Surrogate-model predictions

Q: What does ML-r²SCAN+rVV10 give for LaNi2 (100)/LaPb3 (100)?
A: The work of interfacial separation is 2 J m-2.

Task: estimate the ML-r²SCAN+rVV10 result for P63mc CdS(10-10) on I4/mcm CsN3(110).
Answer: work of interfacial separation 0.12 J m-2

Task: estimate the ML-r²SCAN+rVV10 result for Al (111)/CoAl2O4 (111) (remark: this method failed a lab check: work of separation).
Answer: work of interfacial separation 1.51 J m-2

Q: What does ML-r²SCAN+rVV10 give for the Rh (111)/HfSi (111) interface (remark: this method has passed no lab check, and failed one on pairs that react)?
A: The work of separation (WoS) is 4.71 J m-2.